Estimates from a network trained on simulations for real and hypothetical materials (not calculations).

When MgZnSnSe4 in I-4, #82 is calculated with ML-r2SCAN+rVV10, the hole mass is 0.90 m_e.